Machine-learning estimates, not calculations

| formula | functional | remark | work of separation [J/m²] |
|---|---|---|---|
| Pm-3m VRh3(100) on Pnma SrCO3(101) | ML-estimated r²SCAN+rVV10 | this method failed a lab check: work of separation | 0.98 |
| CuPd(110) in contact with N-terminated Ti3AlN(001) | ML-estimated r²SCAN+rVV10 | this method has passed no lab check, and failed one on pairs that react | 3.25 |
| Pm-3m ZrRu(110) on Cmcm CaTi2O4(010) | ML-estimated r²SCAN+rVV10 | - | 2.85 |
| Pnma Ir2Si(100) on Pm-3m ZrRh3(110) | ML-estimated r²SCAN+rVV10 | - | 4.79 |
| R-3c Al2O3(01-12) on Fm-3m Rb2PtCl6(100) | ML-estimated r²SCAN+rVV10 | - | 0.32 |
| Pm-3m Cu3Au(100) on Cc Ga2Se3(010) | ML-estimated r²SCAN+rVV10 | this method failed a lab check: work of separation | 1.53 |
| Fm-3m Cu(111) on I4/mmm K2MgH4(001) | ML-estimated r²SCAN+rVV10 | this method failed a lab check: work of separation | 0.48 |
| I4/mcm Mo2B(211) on I4/mmm OsAl2(101) | ML-estimated r²SCAN+rVV10 | this method failed a lab check: work of separation | 4.02 |
| Im-3m Ta(100) on I4/mmm Y2BiO2(001) | ML-estimated r²SCAN+rVV10 | - | 2.9 |
| Fddd TiGe2(010) on Im-3m K(111) | ML-estimated r²SCAN+rVV10 | - | 1.05 |
| Fm-3m Fe3Si(111) on Fm-3m Rh(111) | ML-estimated r²SCAN+rVV10 | - | 4.67 |
| P63mc InN(0001)A on Fm-3m PbS(111) | ML-estimated r²SCAN+rVV10 | - | 0.62 |